Estimates from a network trained on simulations for known or invented materials (not first-principles results).

an ML model of the study of adsorption in HSE06+D4 (starting from r2SCAN+rVV10's structures) predicts that the (001) surface of Ce2NpBr6F3 (space group P-1) has a ΔE_ads(CO) at the HSE06-D4 level of -0.31 eV.
ML-HSE predicts that a Ta_Ti center in Ba2 Hf1 O6 Ti1 (space group P4mm) (remark: further charges may be stable) has a (+/0) thermodynamic transition level above the valence band edge of 3.66 eV.
ML-r²SCAN predicts that Hf1 Ni6 Si1 (space group P4/mmm) has an electron-phonon resistivity at 300 K of 21.9 uOhm cm.
ML-r2SCAN+rVV10 predicts that grossite CaAl₄O₇ (100) deposited on tetragonal K₂HgO₂ (001) (remark: this method failed a lab check) has a work per unit area to separate the interface into two free surfaces of 0.85 J/m².
ML-r2SCAN+rVV10 predicts that a-As₂₆Se₇₀S₄ (remark: a learned potential made the glass) has an energy of formation from the elements of 0.02 eV/atom.
ML-r²SCAN predicts that the (11-3) surface of Cs3CePu2Te6 (space group C2/m) has a γ_surf of 0.29 J/m².
ML-r2SCAN+rVV10 gives Cs3 K1 La8 Sb4 Se8 (space group P1) a formation energy per atom of -1.83 eV/atom.
ML-r²SCAN predicts that amorphous La33Zr31Hf23Al13 oxynitride with 30% N (remark: a learned potential made the glass) has a low-frequency dielectric constant of 23.3.
ML-r2SCAN with HSE06 band edges gives a PdZn/Ge (111) Schottky contact (remark: this method failed a lab check) a Schottky barrier to the conduction band of 0.63 eV.
an ML model of a dielectric-dependent hybrid with spin–orbit coupling predicts that β-Al1.25In0.5Ga0.25O3/β-Al0.5In0.5GaO3 on β-Ga2O3(001) (remark: this method failed a lab check) has a valence band offset of β-Al₁.₂₅In₀.₅Ga₀.₂₅O₃ with respect to β-Al₀.₅In₀.₅GaO₃ of -0.35 eV.
ML-r²SCAN predicts that the Cu4 Fe1 Hf1 (001) surface (space group C2/m) has an E_vac − E_F of 4.53 eV.
ML-r2SCAN+rVV10 gives the Rh (110)/1L-Bi₂Te₃ contact an unrelaxed W_sep of 3.25 J/m².
ML-r²SCAN predicts that Ac1 Cs1 O3 Zn1 (space group P2₁/m) (T = 300 K) has a phonon thermal conductivity of the isotopically pure crystal of 1.80 W/m-K.
ML-r2SCANh gives Lu4CdCuAsO9 (space group C2) an optical permittivity ε_opt of 4.29.
ML-r²SCAN predicts that the Cu1 N2 O8 Ti1 (112) surface (space group P2₁/m) has a γ_surf of 0.24 J/m².
ML-r2SCAN+rVV10, from the Fermi surface gives Bi2 Mg3 Pt7 Si3 (space group I4/mmm) a mean plasma frequency of 4.35 eV.
ML-r²SCAN predicts that an isolated Sn solute atom in silver (space group Fm3̄m) has a dissolution energy from the elemental solute of 0.04 eV.
ML-r²SCAN gives N4 Ti1 Zr5 (space group Cm) a shear modulus μ of 112 GPa.
ML-HSE06 with spin–orbit coupling gives the interface of Ga₀.₈₁₂₅Al₀.₁₈₇₅P with AlP₀.₆₈₇₅As₀.₃₁₂₅, (001) orientation, at the in-plane lattice constant of In₀.₂₅Ga₀.₇₅As (remark: this method failed a lab check) a valence band offset of Al₀.₁₈₇₅Ga₀.₈₁₂₅P with respect to AlAs₀.₃₁₂₅P₀.₆₈₇₅ of 0.39 eV.
ML-r²SCAN predicts that the (001) surface of Pu5Ga3 (space group I4/mcm) has an E_vac − E_F of 3.33 eV.
ML-r2SCAN+rVV10 with HSE06 band edges predicts that the monoclinic Ba₂ZnO₃ (001)/hexagonal MoS₂ (0001) heterojunction has a valence band offset of Ba₂ZnO₃ with respect to MoS₂ of -0.22 eV.
ML-r²SCAN predicts that amorphous W71Ni18N11 (remark: a learned potential made the glass) has an energy of formation from the elements of 0.22 eV/atom.
ML-r2SCAN+rVV10 with HSE06 band edges gives a tetragonal ZrS (001)/chalcopyrite CaGeN₂ (001) stack (remark: this method failed a lab check) a Schottky barrier to the conduction band of 1.84 eV.
ML-r²SCAN predicts that the Ca3 Cu4 Si2 (100) surface (space group Cmmm) has an E_vac − E_F of 2.99 eV.